Estimates, from a fitted model

For each compound: ML-estimated formation enthalpy [eV/atom]; ML-estimated volume per atom [Å^3]; ML-estimated thermal conductivity [W/m·K]; ML-estimated highest Γ-point phonon frequency [cm⁻¹]; ML-estimated Debye temperature Θ_D [K]
LuBr<sub>3</sub> (lutetium bromide) (No. 12) is -2.12 33.3 1.48 210 130
PtBr<sub>2</sub> (platinum bromide) is -0.32 27.1 3.78 252 120
Mn2TeO6 is -1.66 10.88 9.0 782 550
Y<sub>2</sub>O<sub>2</sub>C<sub>2</sub> is -2.33 14.39 7.3 1711 380
GaN<sub>0.86</sub>Sb<sub>0.14</sub> is -0.50 13.37 17.9 675 510
AgYCl4 (I4/mcm) is -1.96 25.1 0.65 260 190
Mn<sub>3</sub>Ga<sub>3</sub>P<sub>5</sub> (manganese gallium phosphide) is -0.46 17.51 6.2 396 370
SnTe<sub>2</sub>H<sub>6</sub>O<sub>11</sub> is -1.21 10.18 2.10 2380 370
WF<sub>4</sub> (tungsten fluoride) is -2.44 13.07 3.84 677 250
Nb<sub>3</sub>N<sub>4</sub> (niobium nitride) is -1.17 10.97 12.5 684 640
CeMg<sub>2</sub> intermetallic is -0.12 28.0 12.1 243 240
In<sub>2</sub>Ru<sub>2</sub>O<sub>7</sub> (indium ruthenium oxide) is -1.49 11.38 5.6 714 490
H2Se is -0.06 17.22 4.19 3077 170
Sb<sub>0.45</sub>As<sub>1.55</sub> is -0.03 23.5 1.90 232 240
LiCeV<sub>9</sub>Bi<sub>5</sub> intermetallic is -0.22 19.29 2.46 388 240
Ba<sub>3</sub>La<sub>4</sub>O<sub>9</sub> (barium lanthanum oxide) is -3.40 18.79 1.39 568 310